Estimates for ideal, clean interfaces

compound  method  remark  result
Pt2Si (101) (I4/mmm)/RbTmO2 (0001) (R-3m) interface  ML-r2SCAN+rVV10  this method failed a lab check: work of separation  work of separation per unit area 0.54 J/m²
Ni2Si (001) (Pnma)/Ti2GaN (0001) (P63/mmc) interface  ML-r2SCAN+rVV10  -  work of separation per unit area 4.79 J/m²
P63/mmc C(0001) on P63/mmc NiAs(10-10)  ML-r2SCAN+rVV10  -  work of separation per unit area 0.34 J/m²
NdCd (110) (Pm-3m)/Si3N4 (10-10) (P31c) interface  ML-r2SCAN+rVV10  this method failed a lab check: work of separation  work of separation per unit area 2.84 J/m²
P-62m Pd2Si(10-10) on I4/m Nb5Se4(110)  ML-r2SCAN+rVV10  -  work of separation per unit area 1.66 J/m²
CdP2 (010) (Pna21)/Si2N2O (110) (Cmc21) interface  ML-r2SCAN+rVV10  -  work of separation per unit area 1.05 J/m²
ScAl3 (110) (Pm-3m)/Ba2NF (01-12) (R-3m) interface  ML-r2SCAN+rVV10  this method failed a lab check: work of separation  work of separation per unit area 0.51 J/m²
NbP (103) (I41md)/PdHg (101) (P4/mmm) interface  ML-r2SCAN+rVV10  -  work of separation per unit area 1.9 J/m²
In (110) (I4/mmm)/VH2 (110) (Fm-3m) interface  ML-r2SCAN+rVV10  -  work of separation per unit area 1.47 J/m²
Cd (0001) (P63/mmc)/CdS (10-10) (P63mc) interface  ML-r2SCAN+rVV10  this method failed a lab check: work of separation  work of separation per unit area 0.61 J/m²
NdPt2 (110) (Fd-3m)/AuZn (110) (Pm-3m) interface  ML-r2SCAN+rVV10  -  work of separation per unit area 2.8 J/m²
Cu3Al (001) (Pmmn)/Ba2ZrO4 (001) (I4/mmm) interface  ML-r2SCAN+rVV10  this method failed a lab check: work of separation  work of separation per unit area 1.45 J/m²
LiZn (110) (Fd-3m)/In (001) (I4/mmm) interface  ML-r2SCAN+rVV10  -  work of separation per unit area 1.52 J/m²
La (001)/Ta-terminated tungsten carbide-structured TaN (10−11)  ML-r2SCAN+rVV10  this method has passed no lab check, and failed one on pairs that react  interface separation energy 2.77 J/m²
Pm-3m TbMg(111) on P42/mnm MgF2(101)  ML-r2SCAN+rVV10  this method failed a lab check: work of separation  work of separation per unit area 1.11 J/m²
LiGa (110) (Fd-3m)/Zr (0001) (P63/mmc) interface  ML-r2SCAN+rVV10  -  work of separation per unit area 2.47 J/m²
P-6m2 NbN(10-10) on P-3m1 Ni2In3(0001)  ML-r2SCAN+rVV10  -  work of separation per unit area 1.15 J/m²
NbSi2 (0001) (P6222)/Ta2C (01-11) (P-3m1) interface  ML-r2SCAN+rVV10  -  work of separation per unit area 3.88 J/m²
HfRu (111) (Pm-3m)/RbHoS2 (10-14) (R-3m) interface  ML-r2SCAN+rVV10  this method failed a lab check: work of separation  work of separation per unit area 1.66 J/m²
Y2C (0001) (R-3m)/ZrPtGe (101) (Pnma) interface  ML-r2SCAN+rVV10  -  work of separation per unit area 2.96 J/m²
MoO2 (101) (P42/mnm)/PdSi (011) (Pnma) interface  ML-r2SCAN+rVV10  -  work of separation per unit area 1.85 J/m²
Fe3Al (110) (Fm-3m)/Nb5Se4 (100) (I4/m) interface  ML-r2SCAN+rVV10  -  work of separation per unit area 1.58 J/m²
TiSe2 (0001) (P-3m1)/LiI (111) (Fm-3m) interface  ML-r2SCAN+rVV10  this method failed a lab check: work of separation  work of separation per unit area 0.28 J/m²
BaZnOS (011) (Cmcm)/InSe (0001) (P-6m2) interface  ML-r2SCAN+rVV10  -  work of separation per unit area 0.35 J/m²
Cr (100) (Im-3m)/MgS (100) (Fm-3m) interface  ML-r2SCAN+rVV10  this method failed a lab check: work of separation  work of separation per unit area 1.07 J/m²
Pnma Cr3C(010) on Im-3m Nb(110)  ML-r2SCAN+rVV10  -  work of separation per unit area 5.33 J/m²
Ti3InN (111) (Pm-3m)/Ag (100) (Fm-3m) interface  ML-r2SCAN+rVV10  -  work of separation per unit area 2.58 J/m²
TbMg (110) (Pm-3m)/SiS2 (110) (Ibam) interface  ML-r2SCAN+rVV10  this method failed a lab check: work of separation  work of separation per unit area 1.4 J/m²
P63mc GaN(10-10) on Fm-3m Ar(100)  ML-r2SCAN+rVV10  -  work of separation per unit area 0.18 J/m²
P-3m1 HfTe2(0001) on Fm-3m Co(110)  ML-r2SCAN+rVV10  -  work of separation per unit area 1.32 J/m²
Li (100) (Im-3m)/Ca2PI (10-14) (R-3m) interface  ML-r2SCAN+rVV10  this method failed a lab check: work of separation  work of separation per unit area 0.58 J/m²
Sb2Te (0001) (P-3m1)/Dy2O2Te (101) (I4/mmm) interface  ML-r2SCAN+rVV10  this method failed a lab check: work of separation  work of separation per unit area 0.33 J/m²